Machine-learning estimates, not calculations

film of TaMoN (001) (P4/nmm) on IrO₂ (110) (P4₂/mnm) | ML-predicted r2SCAN+rVV10 | work of separation per unit area 3.4 J/m2
film of YB₁₂ (110) (Fm3̄m) on Na₂O (110) (Fm3̄m) | ML-predicted r2SCAN+rVV10 (remark: this method failed a lab check: work of separation) | work of separation per unit area 2.2 J/m2
film of LaPb₃ (100) (Pm3̄m) on NdB₆ (111) (Pm3̄m) | ML-predicted r2SCAN+rVV10 | work of separation per unit area 1.3 J/m2
film of BaMoO₃ (110) (Pm3̄m) on WS₂ (0001) (P6₃/mmc) | ML-predicted r2SCAN+rVV10 (remark: this method failed a lab check: work of separation) | work of separation per unit area 0.4 J/m2
film of Mg (101̄0) (P6₃/mmc) on YScO₃ (110) (Pnma) | ML-predicted r2SCAN+rVV10 (remark: this method failed a lab check: work of separation) | work of separation per unit area 1.2 J/m2
Ni(001) on C-ended WC(0001) (tungsten carbide structure) | ML-predicted r2SCAN+rVV10 (remark: this method has passed no lab check, and failed one on pairs that react) | interface separation energy 6.4 J/m2
CuZn (110) deposited on GeO₂ (100) (rutile structure) | ML-predicted r2SCAN+rVV10 (remark: this method failed a lab check: a work of adhesion's change between two substrates) | interface separation energy 1.2 J/m2
film of Ir₃Si (110) (I4/mcm) on V (110) (Im3̄m) | ML-predicted r2SCAN+rVV10 | work of separation per unit area 6.6 J/m2
film of Ti₄O₅ (101) (I4/m) on LiTl (100) (Pm3̄m) | ML-predicted r2SCAN+rVV10 | work of separation per unit area 1.9 J/m2
film of CaH₂ (001) (Pnma) on Rb₂SnCl₆ (111) (Fm3̄m) | ML-predicted r2SCAN+rVV10 | work of separation per unit area 0.5 J/m2
film of CaPtO₃ (110) (Cmcm) on GeTe (112̄0) (R3m) | ML-predicted r2SCAN+rVV10 | work of separation per unit area 1.7 J/m2
film of HfO₂ (111̄) (P2₁/c) on BiF₃ (010) (Pnma) | ML-predicted r2SCAN+rVV10 | work of separation per unit area 1.4 J/m2
film of NbC (100) (Fm3̄m) on IrGe₄ (101̄1) (P3₁21) | ML-predicted r2SCAN+rVV10 | work of separation per unit area 1.8 J/m2
film of PtSe₂ (0001) (P3̄m1) on SrTl (111) (Pm3̄m) | ML-predicted r2SCAN+rVV10 | work of separation per unit area 1.1 J/m2
film of ErMg (110) (Pm3̄m) on RuAs₂ (001) (Pnnm) | ML-predicted r2SCAN+rVV10 (remark: this method failed a lab check: work of separation) | work of separation per unit area 3.4 J/m2
film of NbIr (110) (P4/mmm) on Ti₂N (110) (P4₂/mnm) | ML-predicted r2SCAN+rVV10 | work of separation per unit area 4.7 J/m2
film of MoO₃ (100) (Pnma) on KCl (110) (Fm3̄m) | ML-predicted r2SCAN+rVV10 | work of separation per unit area 0.2 J/m2
film of AlB₂ (0001) (P6/mmm) on LaBO₃ (101) (Pnma) | ML-predicted r2SCAN+rVV10 (remark: this method failed a lab check: work of separation) | work of separation per unit area 0.8 J/m2
F-43m TiCoSb(110) on Pca21 PtGeSe(010) | ML-predicted r2SCAN+rVV10 | work of separation per unit area 1.6 J/m2
film of Th (100) (Fm3̄m) on CaZn₂P₂ (0001) (P3̄m1) | ML-predicted r2SCAN+rVV10 (remark: this method failed a lab check: work of separation) | work of separation per unit area 2 J/m2
P4/nmm BaHfN2(001) on I41/amd HfSiO4(110) | ML-predicted r2SCAN+rVV10 | work of separation per unit area 0.6 J/m2
film of VIr₃ (110) (Pm3̄m) on W (100) (Im3̄m) | ML-predicted r2SCAN+rVV10 | work of separation per unit area 6 J/m2
film of Nb₃Au (100) (Pm3̄n) on TaNi₂ (112) (I4/mmm) | ML-predicted r2SCAN+rVV10 | work of separation per unit area 4.6 J/m2
film of Co₂FeAl (110) (Fm3̄m) on CrO₂ (110) (P4₂/mnm) | ML-predicted r2SCAN+rVV10 | work of separation per unit area 2.1 J/m2